Estimates, from a fitted model

# ML-estimated unit-cell parameter c [ångströms]; ML-estimated room-temperature thermal conductivity [W/mK]
tetragonal SmRuPb (space group I4<sub>1</sub>md, No. 109) is 6.66 6.9
trigonal NiMg<sub>2</sub>N<sub>2</sub> (space group P-3m1, No. 164) is 8.90 10
tetragonal Ca<sub>4</sub>OF<sub>6</sub> (space group P4<sub>2</sub>/nmc, No. 137) is 8.00 3.9
hexagonal VB<sub>2.8</sub>S<sub>0.2</sub> (space group P6<sub>3</sub>/mmc, No. 194) is 7.08 42
tetragonal Be<sub>2</sub>NiAg<sub>2</sub>(SeO)<sub>2</sub> (space group I4/mmm, No. 139) is 15.58 2.0
BaLiBN2 (space group I4/mmm) is 9.27 3.1
hexagonal Tb(CuMg)<sub>6</sub> (space group P6/mmm, No. 191) is 7.56 47
trigonal CdH<sub>12</sub>Cl<sub>2</sub>O<sub>6</sub> (space group P321, No. 150) is 5.23 1.5
tetragonal PrRu4Zn6 (space group I-42m, No. 121) is 8.83 12
hexagonal Ta<sub>7</sub>Te<sub>3</sub> (space group P6<sub>3</sub>mc, No. 186) is 11.78 6.8
tetragonal BaNb<sub>2</sub>Bi<sub>2</sub>O<sub>9</sub> (space group I4/mmm, No. 139) is 21.22 1.4
hexagonal Ta<sub>3</sub>Ag<sub>2</sub>TeSe<sub>6</sub> (space group P-62m, No. 189) is 9.17 0.71
hexagonal Zr<sub>0.95</sub>K<sub>0.05</sub>As (space group P6<sub>3</sub>/mmc, No. 194) is 12.47 7.0
tetragonal Mg<sub>2</sub>NaBiO<sub>6</sub> (space group I4/m, No. 87) is 10.99 3.6
tetragonal LiCoP (space group P4/nmm, No. 129) is 5.57 15
rhombohedral GdS<sub>12</sub>Fe<sub>3</sub>B<sub>4</sub> (space group R32, No. 155) is 10.32 2.4
hexagonal Mg<sub>17</sub>Ca<sub>2</sub> (space group P6<sub>3</sub>/mmc, No. 194) is 8.75 50
tetragonal Zn(TaS<sub>3</sub>)<sub>2</sub> (space group P4<sub>2</sub>/mnm, No. 136) is 9.20 2.7
tetragonal Cu<sub>2</sub>Zn<sub>1.35</sub>Sn<sub>0.65</sub>S<sub>1.68</sub>Se<sub>2.32</sub> (space group I-4, No. 82) is 11.05 2.4
tetragonal SrCoSi<sub>3</sub> (space group I4mm, No. 107) is 9.44 21
tetragonal YPtGe<sub>3</sub> (space group I4mm, No. 107) is 11.13 17
hexagonal Cu<sub>0.6</sub>In<sub>0.168</sub>Sb<sub>0.072</sub>Sn<sub>0.16</sub> (space group P6<sub>3</sub>/mmc, No. 194) is 11.47 40
rhombohedral PdRuF<sub>6</sub> (space group R-3, No. 148) is 11.86 3.2
YbIrCo11 (space group I4/mmm) is 4.978 25
hexagonal Yb<sub>5</sub>Si<sub>3</sub> (space group P6<sub>3</sub>/mcm, No. 193) is 6.27 1.7
SrTbFeNiO5 (space group P4mm) is 8.28 3.5
hexagonal Ge<sub>3</sub>Pt<sub>2</sub> (space group P6<sub>3</sub>/mmc, No. 194) is 12.87 20
Al2Ag2Bi2O3Cl8 (space group P-62c) is 12.68 0.53
tetragonal TbPtSb<sub>2</sub> (space group P4/nmm, No. 129) is 9.83 11
NiNb3Te6 (space group P6322) is 10.94 1.8
hexagonal Pr<sub>3</sub>Ga<sub>3</sub>Al<sub>2</sub>Os (space group P-62m, No. 189) is 6.42 6.3
Au0.23Pd0.77Te2 (space group P-3m1) is 6.67 14